# Surrogate-model predictions for known or invented materials (not simulated directly)

At the ML-r²SCAN with HSE06 band edges level, the Sc$_3$In–4H-SiC(000-1) interface (remark: this method failed a lab check) shows an E$_c$ − E$_F$ at the interface of 0.95 eV.
At the ML-r2SCAN level, AlBaO$_5$Sr$_2$ (space group Immm, orthorhombic) shows an electron effective mass m* of 2.9 m₀.
At the ML-r2SCAN level, BaNi3Se4 (space group P31m) (remark: without LO-TO splitting) shows a highest-frequency Γ mode without LO–TO splitting of 281 cm-1.
According to ML-r²SCAN+rVV10, RbTlCdSe₃ (space group No. 9) has a modulus of rigidity of 9.8 GPa.
According to ML-r2SCAN, BaO$_{11}$P$_2$Ta$_2$ (space group R-3m, rhombohedral) (at 300 kelvin) has an isotopically pure κ$_{ph}$ of 1.84 W/mK.
According to ML-r²SCAN+rVV10, AlCu$_7$In$_4$P$_{16}$Pt$_4$ (space group P2, monoclinic) has a formation energy of -0.33 eV atom⁻¹.
At the ML-r²SCAN+U and PBEsol+U level, SnV4O8 (space group F-43m) shows a high-frequency dielectric constant of 7.31.
According to ML-r2SCAN, the (11-1) surface of Ir2Pt3As10 (space group P21/c) has an ionisation energy of 5.21 eV.
According to ML-r²SCAN and PBEsol+U, Al$_2$Co$_3$FeIn$_6$Se$_{16}$ (space group P4/nmm, tetragonal) has a high-frequency dielectric constant of 9.6.
According to ML-r2SCAN, TiTa2VCr5 (space group Imm2) has a modulus of rigidity of 89 GPa.
According to ML-r2SCAN, a neutral dysprosium-site vacancy in AlCDyO (space group R-3m, rhombohedral) (Dy-rich) has a defect formation enthalpy ΔH$_f$ of 6.92 eV.
At the ML-r2SCAN level, yttrium aluminum hafnium oxide glass (Y$_{0.59}$Al$_{0.24}$Hf$_{0.17}$O$_{1.585}$) (remark: a learned potential made the glass) shows an ε$_s$ of 16.7.
At the ML-r2SCAN level, the largely disordered TlCu/amorphous HfO$_2$ interface, with 7 interfacial O atoms per nm² (remark: a learned potential made the glass) shows a work of adhesion W$_{ad}$ for rigid separation of 2.45 J m-2.
At the ML-r2SCAN level, LiO$_5$V$_2$ (space group Pnma, orthorhombic) shows a compression modulus of 68 GPa.
According to ML-PBEsol, Zr4GaGeC2 (space group P-6m2) has a modulus of rigidity of 95 GPa.
According to ML-r²SCAN+D4, As$_2$HfTe$_4$ (space group Cm, monoclinic) has an estimated electronic band gap of 0.38 eV.
According to ML-r2SCAN, Al$_2$BaGa$_2$Ge$_2$ (10-17) (space group R-3m, rhombohedral) has a surface energy γ of 0.65 J m-2.
At the ML-HSE06 + spin-orbit coupling level, a Zn$_{0.8125}$Mg$_{0.1875}$O/GaN heterostructure, pseudomorphic on GaN(0001) (remark: this method failed a lab check) shows a conduction-band edge of GaN above that of Mg$_{0.1875}$Zn$_{0.8125}$O of 0.10 eV.
At the ML-r²SCAN+rVV10 with HSE06 band edges level, fluorine incorporated on the gallium sublattice in Ga$_2$InN$_3$ (space group Cc, monoclinic) (growth conditions giving the lowest defect formation energy) (remark: further charges may be stable) shows a formation energy with the Fermi level at midgap of 5.67 eV.
According to ML-DD-RSH-CAM, N vacancy in Ga3AlN4 (space group Pm) (remark: further charges may be stable) has an ε(+/0) − E$_v$ of 3.82 eV.
According to ML-r2SCAN, amorphous Sb7In5Te88 (remark: a learned potential made the glass) has an ε$_s$ of 40.6.
At the ML-r²SCAN with HSE06 band edges level, nitrogen incorporated on the oxygen sublattice in AlIn$_3$O$_6$ (space group R-3, rhombohedral) (growth conditions giving the lowest defect formation energy) (remark: further charges may be stable) shows a formation energy with the Fermi level at midgap of 3.09 eV.
At the ML model of a dielectric-dependent hybrid + spin-orbit coupling level, a PbTiO$_3$/SrSn$_{0.5}$Hf$_{0.5}$O$_3$ heterostructure, pseudomorphic on KSbO$_3$(001) (remark: this method failed a lab check) shows a conduction-band edge of SrHf$_{0.5}$Sn$_{0.5}$O$_3$ above that of PbTiO$_3$ of 2.73 eV.
According to ML-HSE06, aluminum yttrium germanium titanium oxide glass (Al$_{0.38}$Y$_{0.36}$Ge$_{0.19}$Ti$_{0.07}$O$_{1.63}$) (remark: a learned potential made the glass) has an estimated E$_g$ (with band tails) of 4.89 eV.
At the ML-r²SCAN+rVV10 level, the ZnSe(110) (F-43m)/Y$_2$MoO$_6$(100) (C2/c) interface (remark: this method failed a lab check) shows a W$_{sep}$ of 0.71 J m-2.
According to ML-HSE06, Tl2Ni3F8 (space group C2/m) has an estimated electronic band gap of 4.80 eV.
At the ML-r2SCAN level, NiY$_2$Zn$_2$ (space group P6$_3$22, hexagonal) shows a ħω_p of 3.34 eV.
At the ML-r2SCAN level, Ac$_5$Ge$_{10}$S$_7$Se$_9$Y$_{24}$ (01-12) (space group R3m, rhombohedral) shows a surface energy γ of 0.79 J m-2.
At the ML-r2SCAN level, C$_2$Ta$_2$V (010) (space group C2/m, monoclinic) shows a work function Φ of 3.94 eV.
At the ML-r²SCAN+rVV10 with HSE06 band edges level, P-4m2 InGaAs2(112) [zincblende (110)] on Pbam Ca2SnO4(101), fit 2 shows a valence-band edge of InGaAs$_2$ above that of Ca$_2$SnO$_4$ of 2.65 eV.
At the ML-r²SCAN+rVV10 level, Ba2BeZnI8 (space group P21/c) (temperature: 300) shows an isotropic average of the lattice thermal conductivity tensor at room temperature without isotopic disorder (phonon Boltzmann equation, r2SCAN meta-GGA) of 0.258 W/mK.
At the ML-r²SCAN+rVV10 level, the V$_3$S(101) (I-42m)/Y$_2$O$_3$(110) (Ia-3) interface (remark: this method failed a lab check) shows a W$_{sep}$ of 1.83 J m-2.